GeSeS in C2, 300 K | ML-r2SCAN+rVV10 | κ_lat without phonon-isotope scattering: 4 W m⁻¹ K⁻¹
PdHf11O24 in P1, temperature: 300 | ML-r²SCAN | κ_L (avg., isotopically pure, 300 K, r2SCAN-BTE): 5 W m⁻¹ K⁻¹
GaAsS3 in Cmc2_1 | ML-r2SCAN+rVV10 | κ_L (avg., isotopically pure, 300 K, r2SCAN-BTE): 2.9 W m⁻¹ K⁻¹
Fe2Ni2PtO7 in Cmmm, 300 K | ML-r2SCAN+U | κ_lat without phonon-isotope scattering: 17 W m⁻¹ K⁻¹
HoBi2O4I in P4/mmm, 300 K | ML-r²SCAN | κ_lat without phonon-isotope scattering: 6 W m⁻¹ K⁻¹
NaSrAs in P-62m | ML-r2SCAN+rVV10 | κ_L (avg., isotopically pure, 300 K, r2SCAN-BTE): 2.9 W m⁻¹ K⁻¹
Cu3NbSeS3 in R3m, 300 K | ML-r²SCAN | κ_lat without phonon-isotope scattering: 5 W m⁻¹ K⁻¹
Li7CdCuAgBi2Se6 in C2/m, temperature: 300 | ML-r²SCAN | κ_L (avg., isotopically pure, 300 K, r2SCAN-BTE): 0.9 W m⁻¹ K⁻¹